Estimates for ideal, clean interfaces

- K2Te(110) [Fm-3m] on top of InGaP2(112) [P-4m2] [zincblende (110)]: ML-estimated r2SCAN+rVV10 ideal work of separation 0.65 J/m^2
- Pm-3m NbIr3(110) on Pm-3m LaPb3(110): ML-estimated r2SCAN+rVV10 ideal work of separation 3.16 J/m^2
- Tc(10-11) [P63/mmc] on top of SnO2(101) [P42/mnm]: ML-estimated r2SCAN+rVV10 (remark: this method failed a lab check: work of separation) ideal work of separation 3.06 J/m^2
- P-6m2 WN(0001) on I4/mcm TiSb2(112): ML-estimated r2SCAN+rVV10 ideal work of separation 3.87 J/m^2
- P63/mmc Co(10-11) on Fm-3m Cu(100): ML-estimated r2SCAN+rVV10 ideal work of separation 3.63 J/m^2
- Fm-3m AcH2(111) on P4/mmm CuAu(101): ML-estimated r2SCAN+rVV10 ideal work of separation 2.08 J/m^2
- Sr(001)/matlockite-structured LaOCl(001) interface: ML-estimated r2SCAN+rVV10 (remark: this method failed a lab check: a work of adhesion's change between two substrates) ideal work of separation 0.36 J/m^2
- Fe2B(101) [I4/mcm] on top of Bi2Se3(0001) [R-3m]: ML-estimated r2SCAN+rVV10 (remark: this method failed a lab check: work of separation) ideal work of separation 1.15 J/m^2
- P-6m2 ZrTe(10-10) on P4/nmm NaMgAs(001): ML-estimated r2SCAN+rVV10 (remark: this method failed a lab check: work of separation) ideal work of separation 0.34 J/m^2
- TlBr(100) [Pm-3m] on top of Si3Ge(112) [P-4m2] [diamond structure (110)]: ML-estimated r2SCAN+rVV10 ideal work of separation 0.36 J/m^2
- I4/mmm Y2BiO2(101) on Pnma PdGe(011): ML-estimated r2SCAN+rVV10 ideal work of separation 1.23 J/m^2
- Y5Ge3(0001) [P63/mcm] on top of Sb2Te2Se(0001) [R-3m]: ML-estimated r2SCAN+rVV10 (remark: this method failed a lab check: work of separation) ideal work of separation 2.15 J/m^2
- PtCoO2(0001) [R-3m] on top of Ir3Ge7(110) [Im-3m]: ML-estimated r2SCAN+rVV10 ideal work of separation 4.69 J/m^2
- P6/mmm HfB2(10-11) on Pm-3m Ba3SnO(110): ML-estimated r2SCAN+rVV10 ideal work of separation 1.3 J/m^2
- NbP(101) [I41md] on top of KPrO2(0001) [R-3m]: ML-estimated r2SCAN+rVV10 (remark: this method failed a lab check: work of separation) ideal work of separation 0.7 J/m^2
- Pd2B(101) [Pnnm] on top of ZrIr3(110) [Pm-3m]: ML-estimated r2SCAN+rVV10 ideal work of separation 4.53 J/m^2
- Ce(111) on Si-ended W5Si3(110) (W5Si3 structure): ML-estimated r2SCAN+rVV10 (remark: this method has passed no lab check, and failed one on pairs that react) ideal work of separation 3.04 J/m^2
- Pm-3m ThTe(110) on Fm-3m Ni(111): ML-estimated r2SCAN+rVV10 ideal work of separation 3.13 J/m^2
- Zn2SnO4(100) [Imma] [spinel (110)] on top of Cs2GeF6(110) [Fm-3m]: ML-estimated r2SCAN+rVV10 ideal work of separation 0.9 J/m^2
- NbAs(001) [I41md] on top of YSi(111) [Cmcm]: ML-estimated r2SCAN+rVV10 ideal work of separation 3.39 J/m^2
- Zr3Te(100) [I-4] on top of ScAl3(100) [Pm-3m]: ML-estimated r2SCAN+rVV10 ideal work of separation 2.74 J/m^2
- LaPd3(110) [Pm-3m] on top of Nb2Se(001) [C2/m]: ML-estimated r2SCAN+rVV10 ideal work of separation 1.87 J/m^2
- NbC(100) [Fm-3m] on top of PbSe(100) [Fm-3m]: ML-estimated r2SCAN+rVV10 (remark: this method failed a lab check: work of separation) ideal work of separation 0.91 J/m^2
- P-31c Ti6O(10-10) on P4/mmm MnIr(112): ML-estimated r2SCAN+rVV10 ideal work of separation 4.52 J/m^2
- P42/mnm MoO2(100) on P-3m1 BaMg2Bi2(10-11): ML-estimated r2SCAN+rVV10 (remark: this method failed a lab check: work of separation) ideal work of separation 1.1 J/m^2
- SrPd5(0001) [P6/mmm] on top of LiCoO2(0001) [R-3m]: ML-estimated r2SCAN+rVV10 (remark: this method failed a lab check: work of separation) ideal work of separation 1.21 J/m^2
- SrSn(010) [Cmcm] on top of RbSmSe2(0001) [R-3m]: ML-estimated r2SCAN+rVV10 (remark: this method failed a lab check: work of separation) ideal work of separation 0.27 J/m^2
- BiAlO3(11-20) [R3c] on top of AgInSe2(101) [I-42d]: ML-estimated r2SCAN+rVV10 ideal work of separation 0.86 J/m^2
- YB12(100) [Fm-3m] on top of Bi2GeTe4(0001) [R-3m]: ML-estimated r2SCAN+rVV10 (remark: this method failed a lab check: work of separation) ideal work of separation 0.59 J/m^2
- Pm(0001) [P63/mmc] on top of Cs2GeF6(111) [Fm-3m]: ML-estimated r2SCAN+rVV10 (remark: this method failed a lab check: work of separation) ideal work of separation 0.67 J/m^2
- I4/m Ti4O5(001) on Fm-3m HfC(100): ML-estimated r2SCAN+rVV10 ideal work of separation 2.26 J/m^2
- Sr2SnS4(010) [Ama2] on top of Cu3TaTe4(110) [P-43m]: ML-estimated r2SCAN+rVV10 ideal work of separation 0.63 J/m^2